Estimates, from a fitted model

# ML-estimated thermal conductivity λ [W/(m K)]; ML-estimated ΔH_f [eV/at.]; ML-estimated Debye characteristic temperature [kelvins]; ML-estimated shear modulus [GPa]; ML-estimated volume per atom [Å³]
Ti2In2O7 (titanium indium oxide) (C2/m) is 4.7 -2.64 447 52 13.15
AgBr2Hg2I is 0.26 -0.43 103 7.4 30.6
Al2PbO5 (aluminum lead oxide) is 5.4 -2.50 501 79 11.12
Ca4MnB3O10 is 2.8 -3.02 504 42.9 11.66
ScSiSb3 (R-3) is 10 -0.45 242 30.2 25.3
CuAlLuTe4 is 1.1 -0.79 171 17.0 28.8
AlAs3CdSi is 3.6 -0.33 305 35.9 23.1
KHo0.97In0.03S2 (potassium holmium indium sulfide) is 3.1 -2.14 292 29.9 25.5
GdNiSb (gadolinium nickel antimonide) is 2.5 -0.95 299 52 21.4
Rb2NdAg3S4 (rubidium neodymium silver sulfide) is 0.59 -1.14 207 19.4 25.1
Pb2YRuO6 (lead yttrium ruthenium oxide) is 1.8 -1.87 320 51 13.98
Ca3Zr2S7 (calcium zirconium sulfide) is 1.7 -2.09 340 32.2 22.9
TmVS4 is 2.2 -1.40 263 22.9 21.4
SrNiI4 (strontium nickel iodide) is 0.75 -1.03 126 8.4 35.5
ZnAlPS0.2Se0.8 is 7.1 -0.84 358 39.3 21.1
ScAl4Co3O11 (scandium aluminum cobalt oxide) is 4.9 -2.81 719 103 9.58
Sr0.35Cd0.65F2 (strontium cadmium fluoride) is 2.1 -3.03 311 27.5 14.66
Rb2Cu3I8 (rubidium copper iodide) is 0.47 -0.74 110 5.8 37.1
intermetallic Sr3Ni2 is 2.4 -0.04 175 10.2 32.9
MgIn2Te4 (magnesium indium telluride) is 1.4 -0.59 167 13.2 34.4
Cs2ErLuF8 (cesium erbium lutetium fluoride) (I4_1/a) is 1.6 -3.94 229 19.2 18.63
CsZnInTe3 (cesium zinc indium telluride) is 0.70 -0.75 139 10.2 37.2
Nd2CdS4 (neodymium cadmium sulfide) is 1.9 -1.88 242 24.2 25.4
Al6Se11 (aluminum selenide) is 2.4 -1.00 222 15.2 25.4